ML estimates for possibly hypothetical materials

Calculations on amorphous Al0.7Y0.3O1.5 on monolayer MoS2 with ML-r2SCAN with hybrid band edges (remark: a learned potential made the glass; this method failed a lab check) yield an electron barrier height of 2.76 eV.

With ML-r2SCAN with hybrid band edges, we obtain for amorphous Al0.8Pb0.2O1.6 on GaN (remark: a learned potential made the glass; this method failed a lab check) an electron barrier height of 1.60 eV.

Calculations on a Tm0.8Hf0.2O1.6/InGaAs2 gate stack with ML-r2SCAN with hybrid band edges (remark: a learned potential made the glass; this method failed a lab check; 4f levels left out) yield an electron barrier height of 2.74 eV.

With ML-r2SCAN with hybrid band edges, we obtain for a Nb0.8Hf0.2O2.4/Ga2AsP gate stack (remark: a learned potential made the glass; this method failed a lab check) an electron barrier height of 0.28 eV.

With ML-r2SCAN with hybrid band edges, we obtain for amorphous Ti0.7Sm0.3O1.59N0.18 on GaN (remark: a learned potential made the glass; this method failed a lab check; 4f levels left out) an electron barrier height of 0.68 eV.

With ML-r2SCAN with hybrid band edges, we obtain for a Ga0.7La0.3O1.5/4H-SiC gate stack (remark: a learned potential made the glass; this method failed a lab check) an electron barrier height of -0.32 eV.

Calculations on amorphous Ta0.8Mg0.2O2.2 on GaN with ML-r2SCAN with hybrid band edges (remark: a learned potential made the glass; this method failed a lab check) yield an electron barrier height of 1.45 eV.

With ML-r2SCAN with hybrid band edges, we obtain for amorphous Si0.7Al0.3O0.74N0.74 on InGaAs2 (remark: a learned potential made the glass; this method failed a lab check) an electron barrier height of 3.50 eV.

Calculations on a Hf0.7Ga0.3O1.85/1L-WS2 gate stack with ML-r2SCAN with hybrid band edges (remark: a learned potential made the glass; this method failed a lab check) yield an electron barrier height of 1.49 eV.

With ML-r2SCAN with hybrid band edges, we obtain for a Ge0.5Ta0.5O1.93N0.21/1L-WS2 gate stack (remark: a learned potential made the glass; this method failed a lab check) an electron barrier height of 0.73 eV.

With ML-r2SCAN with hybrid band edges, we obtain for a Ti0.6Al0.4O1.8/1L-WSe2 gate stack (remark: a learned potential made the glass; this method failed a lab check) an electron barrier height of 0.05 eV.

With ML-r2SCAN with hybrid band edges, we obtain for a Hf0.9Tb0.1O1.95/4H-SiC gate stack (remark: a learned potential made the glass; this method failed a lab check; 4f levels left out) an electron barrier height of 0.81 eV.

Calculations on a Si0.6Mg0.4O1.6/4H-SiC gate stack with ML-r2SCAN with hybrid band edges (remark: a learned potential made the glass; this method failed a lab check) yield an electron barrier height of 2.07 eV.

With ML-r2SCAN with hybrid band edges, we obtain for a La0.7B0.3O1.5/4H-SiC gate stack (remark: a learned potential made the glass; this method failed a lab check) an electron barrier height of 0.78 eV.

With ML-r2SCAN with hybrid band edges, we obtain for a strontium oxide/gallium antimonide gate stack (remark: a learned potential made the glass; this method failed a lab check) an electron barrier height of 1.30 eV.

With ML-r2SCAN with hybrid band edges, we obtain for a Ta0.9Sc0.1O2.4/4H-SiC gate stack (remark: a learned potential made the glass; this method failed a lab check) an electron barrier height of 0.37 eV.

Calculations on a Mg0.8Al0.2O1.1/4H-SiC gate stack with ML-r2SCAN with hybrid band edges (remark: a learned potential made the glass; this method failed a lab check) yield an electron barrier height of 0.13 eV.

With ML-r2SCAN with hybrid band edges, we obtain for a B0.5Ti0.5O1.5N0.17/indium arsenide gate stack (remark: a learned potential made the glass; this method failed a lab check) an electron barrier height of 2.42 eV.

With ML-r2SCAN with hybrid band edges, we obtain for a B0.6Ti0.4O1.46N0.16/gallium nitride gate stack (remark: a learned potential made the glass; this method failed a lab check) an electron barrier height of 1.46 eV.

Calculations on an Al0.5Si0.5O1.27N0.32/1L-MoTe2 gate stack with ML-r2SCAN with hybrid band edges (remark: a learned potential made the glass; this method failed a lab check) yield an electron barrier height of 1.71 eV.

With ML-r2SCAN with hybrid band edges, we obtain for a Ga0.6In0.4O1.5/4H-SiC gate stack (remark: a learned potential made the glass; this method failed a lab check) an electron barrier height of -1.85 eV.

Calculations on a Ca2Sc2O5/germanium gate stack with ML-r2SCAN with hybrid band edges (remark: a learned potential made the glass; this method failed a lab check) yield an electron barrier height of 2.59 eV.

Calculations on a Be0.9Si0.1O1.1/4H-SiC gate stack with ML-r2SCAN with hybrid band edges (remark: a learned potential made the glass; this method failed a lab check) yield an electron barrier height of 2.18 eV.

Calculations on an Al0.7Zn0.3O1.35/1L-MoS2 gate stack with ML-r2SCAN with hybrid band edges (remark: a learned potential made the glass; this method failed a lab check) yield an electron barrier height of 1.80 eV.